Surrogate-model predictions

Crystal & Method & Remark & Work of separation [J m-2] \\
\hline
V₃S (101) [I-42m]/ScGe (001) [Cmcm] & ML-predicted r2SCAN+rVV10 & - & 2.83 \\
Im-3m Fe(110) on Cmcm TaB(010) & ML-predicted r2SCAN+rVV10 & - & 5.84 \\
NiTe₂ (0001) [P-3m1]/V₃Si (110) [Pm-3n] & ML-predicted r2SCAN+rVV10 & - & 3.05 \\
V₃Sb (110) [Pm-3n]/Sb₂S₃ (100) [Pnma] & ML-predicted r2SCAN+rVV10 & this method failed a lab check: work of separation & 4.02 \\
HfO₂ (010) [Pbca]/B (01-12) [R-3m] & ML-predicted r2SCAN+rVV10 & - & 3.64 \\
Cu₃Sn (001) [Pmmn]/ZrNi₃ (10-10) [P6₃/mmc] & ML-predicted r2SCAN+rVV10 & - & 3.46 \\
Co₂FeAl (111) [Fm-3m]/Ti₂GaN (0001) [P6₃/mmc] & ML-predicted r2SCAN+rVV10 & - & 5.02 \\
HfO₂ (110) [Pca2₁]/AgCoO₂ (0001) [P6₃/mmc] & ML-predicted r2SCAN+rVV10 & - & 1.26 \\